Ti3Zr4Co [I4/mmm] / ML-r2SCAN / estimated bandgap energy: 0.00 eV
Hf3OS5 [P21/m] / ML-r2SCAN / estimated bandgap energy: 1.59 eV